Estimates from a network trained on simulations

melt-quenched amorphous Ir₃₀La₂₁W₄₉ | ML-DFT (r2SCAN) (remark: a learned potential made the glass) | mass per unit volume 14.27 g cm⁻³
Mg11Sn3Ge4Sb2Te10 (P3m1), (01-11) surface | ML-r²SCAN+rVV10 | specific surface energy 0.61 J m-2
glassy Zn₀.₅₇B₀.₂₅P₀.₁₈O₁.₃₉₅ | ML-r²SCAN with HSE06's shift (remark: a learned potential made the glass; this method failed a lab check) | predicted Tauc gap 4.25 eV
MgSn3O7 (P-1), (010) surface | ML-DFT (r2SCAN) | specific surface energy 1.32 J m-2
Rb₃NiF₆ (I4/m) | ML-hybrid DFT (HSE06) | predicted energy band gap 3.19 eV
Li₃AlSiO₅ (Pna2₁) | ML-r²SCANh | static dielectric constant ε0 5.73
Rb₂SnAs₂Se₆ (P3̄) | ML-vdW-DF3-opt2 | predicted energy band gap 0.35 eV
YNbPd₂Sn₂ (Pmn2₁), hydrogen interstitial defect | an ML model of the study of a defect (r²SCAN, against HSE06's band edges) (remark: further charges may be stable) | E_form (mid-gap Fermi level, growth conditions favoring the defect) 1.00 eV